* monoclinic C4H4FB3 (P2_1/c, monoclinic): ML-HSE predicted band gap 3.64 eV
* amorphous (SiO2)0.667(Y2O3)0.173(B2O3)0.16: ML-r²SCAN+rVV10 (remark: a learned potential made the glass) E-modulus 70 GPa
* Rb3KTl2Cl6 (C2/m), at 300 K: ML-r²SCAN+rVV10 phonon thermal conductivity of the isotopically pure crystal 0.53 W m-1 K-1
* orthorhombic Ti3Sc (Cmcm, orthorhombic), (010) face: ML-RPBE E_ads(C) from RPBE -0.24 eV
* trigonal K2NaRhH6 (P-3m1, trigonal), at T = 300 K: ML-r²SCAN phonon thermal conductivity of the isotopically pure crystal 3.7 W m-1 K-1
* orthorhombic Sr3BaMn2Ti2O12 (Amm2, orthorhombic): ML-r²SCAN+U mh* 1.78 m₀
* film of cubic AlP(110) on monoclinic NdS2(100): ML-r²SCAN+rVV10 (remark: this method failed a lab check) work of separation per unit area 0.74 J m⁻²
* tetragonal Cd3GeO5 (P4/nmm, tetragonal), missing Ge atom, in the growth limit that most favours this defect: ML-r²SCAN with HSE06 band edges (remark: further charges may be stable) energy of defect formation with the Fermi level at the gap centre 5.16 eV